Estimates for ideal, clean interfaces

| crystal | method | remark | work of separation [J m-2] |
|---|---|---|---|
| cubic calcium (110)/rhombohedral lanthanum aluminate (10-14) junction | surrogate r2SCAN+rVV10 | this method failed a lab check: work of separation | 1.41 |
| cubic cobalt disulfide (100)/orthorhombic antimony trisulfide (101) junction | surrogate r2SCAN+rVV10 | this method failed a lab check: work of separation | 0.39 |
| P63/mmc Ta2GaC(0001) on 6H SiC(0001)B | surrogate r2SCAN+rVV10 | this method failed a lab check: work of separation | 5.51 |
| hexagonal praseodymium bromide (10-10)/rhombohedral Ba2PCl (0001) junction | surrogate r2SCAN+rVV10 | - | 0.56 |